Machine-learning estimates, not calculations

cubic PdGa (111)/hexagonal indium nitride (10-10) stack / estimated r²SCAN+rVV10 (remark: this method failed a lab check: work of separation) / interfacial work of separation 2.48 J/m^2
hexagonal vanadium aluminum carbide (0001)/cubic trimolybdenum silicide (100) stack / estimated r²SCAN+rVV10 / interfacial work of separation 5.16 J/m^2
cubic praseodymium nitride (100)/tetragonal hafnium oxide (100) stack / estimated r²SCAN+rVV10 / interfacial work of separation 1.3 J/m^2
Pm-3m PrCd(100) on Pnma MoGe2(100) / estimated r²SCAN+rVV10 / interfacial work of separation 3.02 J/m^2
cubic yttrium dihydride (111)/rhombohedral Bi3Se4 (0001) stack / estimated r²SCAN+rVV10 / interfacial work of separation 1.93 J/m^2
cubic SiGe (110)/cubic calcium selenide (100) stack / estimated r²SCAN+rVV10 / interfacial work of separation 0.46 J/m^2
Fd-3m PrPt2(110) on Pm-3m Cu3Au(100) / estimated r²SCAN+rVV10 / interfacial work of separation 3.08 J/m^2
tetragonal molybdenum dioxide (101)/cubic TbZn (111) stack / estimated r²SCAN+rVV10 / interfacial work of separation 3.72 J/m^2
lead (001)–Ca-terminated calcium titanate (010) (orthorhombic perovskite structure) interface / estimated r²SCAN+rVV10 (remark: this method failed a lab check: a work of adhesion's change between two substrates) / interfacial work of separation 0.41 J/m^2
hexagonal LaZn5 (0001)/monoclinic Pt5Se4 (001) stack / estimated r²SCAN+rVV10 / interfacial work of separation 1.94 J/m^2
cubic ZrW2 (110)/orthorhombic hafnium disilicide (010) stack / estimated r²SCAN+rVV10 / interfacial work of separation 4.61 J/m^2
cubic LiTl (100)/monoclinic Bi2In4S9 (100) stack / estimated r²SCAN+rVV10 (remark: this method failed a lab check: work of separation) / interfacial work of separation 1.18 J/m^2
P63/mmc Zn(0001) on Fm-3m ScB12(111) / estimated r²SCAN+rVV10 / interfacial work of separation 2.46 J/m^2
tetragonal ditungsten boride (101)/rhombohedral Ca2AsI (10-14) stack / estimated r²SCAN+rVV10 (remark: this method failed a lab check: work of separation) / interfacial work of separation 1.67 J/m^2
orthorhombic AgCu2PS4 (010)/rhombohedral NaScO2 (0001) stack / estimated r²SCAN+rVV10 / interfacial work of separation 0.43 J/m^2
R-3c GaF3(01-12) on P42/mnm MgSb2O6(101) / estimated r²SCAN+rVV10 / interfacial work of separation 1.16 J/m^2
hexagonal tungsten carbide (10-10)/cubic bismuth silicon oxide (110) stack / estimated r²SCAN+rVV10 (remark: this method failed a lab check: work of separation) / interfacial work of separation 0.61 J/m^2
I4/mcm Ta2B(001) on I4/mcm RbN3(112) / estimated r²SCAN+rVV10 (remark: this method failed a lab check: work of separation) / interfacial work of separation 0.72 J/m^2
Pm-3m Fe4N(111) on Pnma YAlO3(110) / estimated r²SCAN+rVV10 (remark: this method failed a lab check: work of separation) / interfacial work of separation 1.83 J/m^2
orthorhombic Cs2Se3 (010)/cubic zinc aluminate (100) stack / estimated r²SCAN+rVV10 / interfacial work of separation 0.9 J/m^2
Pm-3m AuZn(111) on Pm-3m MgAu(100) / estimated r²SCAN+rVV10 / interfacial work of separation 2.45 J/m^2
hexagonal Mo2GaC (10-10)/orthorhombic platinum dioxide (110) stack / estimated r²SCAN+rVV10 (remark: this method failed a lab check: work of separation) / interfacial work of separation 2.65 J/m^2
tetragonal Ga2AsP (100) [zincblende (110)]/cubic YNiSb (110) stack / estimated r²SCAN+rVV10 / interfacial work of separation 1.49 J/m^2
hexagonal tungsten carbide (10-11)/monoclinic lanthanum tantalate (100) stack / estimated r²SCAN+rVV10 (remark: this method failed a lab check: work of separation) / interfacial work of separation 2.35 J/m^2